Machine-learning estimates, not calculations

Formula; Symmetry; System; Functional; Result
monoclinic HfO2; P21/c; V_Hf-K_i complex; ML-estimated HSE06; binding energy (positive if they attract) (v_Hf(+1) + K_i(+1) → v_Hf–K_i(+2)) 1.61 eV
HfZrO4; Pc; Cd_Hf-Ga_Hf pair, an ordered alloy; surrogate HSE06; binding energy (positive if they attract) (Cd_Hf(-1) + Ga_Hf(-1) → Cd_Hf–Ga_Hf(-2)) 0.21 eV